Machine-learning estimates, not calculations

YPt2(110)/beryllium telluride (110) interface by ML-estimated r²SCAN+rVV10 (remark: this method failed a lab check: work of separation) => work of separation W_sep 1.5 J/m²
PrCd(110)/sodium chloride (110) interface by ML-estimated r²SCAN+rVV10 (remark: this method failed a lab check: work of separation) => work of separation W_sep 0.81 J/m²
In(101) on IrO2(100) (rutile structure) by ML-estimated r²SCAN+rVV10 (remark: this method has passed no lab check, and failed one on pairs that react) => work of separation W_sep 2.46 J/m²
indium arsenide (110)/BiAlO3(11-20) interface by ML-estimated r²SCAN+rVV10 => work of separation W_sep 0.95 J/m²
tantalum diboride (10-12)/cobalt disilicide (110) interface by ML-estimated r²SCAN+rVV10 => work of separation W_sep 3.55 J/m²
chromium(110)/ruthenium diboride (001) interface by ML-estimated r²SCAN+rVV10 => work of separation W_sep 3.96 J/m²
I41/amd Sn(110) on Fd-3m C(110) by ML-estimated r²SCAN+rVV10 (remark: this method failed a lab check: work of separation) => work of separation W_sep 3.05 J/m²
Ir4Si5(10-1)/antimony(0001) interface by ML-estimated r²SCAN+rVV10 => work of separation W_sep 1.04 J/m²
niobium tetratelluride (100)/diplatinum silicide (112) interface by ML-estimated r²SCAN+rVV10 => work of separation W_sep 1.02 J/m²
RbAgO(110)/TaVO5(100) interface by ML-estimated r²SCAN+rVV10 => work of separation W_sep 0.43 J/m²
Gd2BiO2(001)/YGe3(010) interface by ML-estimated r²SCAN+rVV10 => work of separation W_sep 2.64 J/m²
aluminum diboride (0001)/HfMo2(111) interface by ML-estimated r²SCAN+rVV10 => work of separation W_sep 6.22 J/m²
lutetium(10-11)/gadolinium vanadate (100) interface by ML-estimated r²SCAN+rVV10 (remark: this method failed a lab check: work of separation) => work of separation W_sep 2.91 J/m²
Fm-3m Ni(111) on R-3m KErTe2(10-11) by ML-estimated r²SCAN+rVV10 (remark: this method failed a lab check: work of separation) => work of separation W_sep 1.09 J/m²
Ti2AlN(0001)/ZrRh3(111) interface by ML-estimated r²SCAN+rVV10 => work of separation W_sep 5.16 J/m²
Cu2SnTe3(101)/sodium lutetium sulfide (0001) interface by ML-estimated r²SCAN+rVV10 (remark: this method failed a lab check: work of separation) => work of separation W_sep 0.5 J/m²
Zr5Te6(10-11)/cubic strontium zirconate (110) interface by ML-estimated r²SCAN+rVV10 (remark: this method failed a lab check: work of separation) => work of separation W_sep 0.99 J/m²
Fm-3m Mg2Ge(110) on P21/c Ag2SiS3(001) by ML-estimated r²SCAN+rVV10 => work of separation W_sep 0.8 J/m²
cadmium silicon arsenide (110)/thorium dioxide (111) interface by ML-estimated r²SCAN+rVV10 => work of separation W_sep 0.64 J/m²
Ti3AlC(110)/niobium disilicide (10-10) interface by ML-estimated r²SCAN+rVV10 => work of separation W_sep 4.44 J/m²
HoHg(110)/KPrS2(10-14) interface by ML-estimated r²SCAN+rVV10 (remark: this method failed a lab check: work of separation) => work of separation W_sep 0.92 J/m²
antimony(0001)/arsenic(0001) interface by ML-estimated r²SCAN+rVV10 => work of separation W_sep 0.33 J/m²
V(110) on Mo-ended Mo3Si(110) (A15 structure) by ML-estimated r²SCAN+rVV10 (remark: this method has passed no lab check, and failed one on pairs that react) => work of separation W_sep 5.35 J/m²
LaPt2(100)/copper zinc germanium sulfide (001) interface by ML-estimated r²SCAN+rVV10 (remark: this method failed a lab check: work of separation) => work of separation W_sep 2.25 J/m²